Approximate values: calculated results with some random noise added.

Using approximate HSE06, we find that the transition level (+4/+2) above Ev for N on O's site next to W on In's site in bixbyite In2O3 (Ia-3) is 0.54 eV.
The short answer is that the approximate r2SCAN donor level (+1/0) above Ev for a defect pair of N at the C position and Mg at the Si position (N_C–Mg_Si) in 4H-carborundum is about 0.41 eV.
The approximate r2SCAN with HSE06 band edges result for the p-type barrier height of NiSi2 on GaN(10-10) (remark: this method failed its lab check) is about 2.21 eV.
Property: pairing energy (> 0 is attractive) for (V_Mo-V_S)^-1 formed from V_Mo^-1 + V_S^0; system: a defect pair of a vacancy on the S sublattice and a vacancy on the Mo sublattice (V_S–V_Mo) in 2H-moly disulfide (remark: a lower state of v_Mo–v_S(-1) may be missing); approximate r2SCAN value: about 2.96 eV.
As for TiS2(0001)/SiO2(101) [I-42d], the VBM of TiS2 relative to SiO2 with approximate r2SCAN+rVV10 with HSE06 band edges comes out at about 4.5 eV.
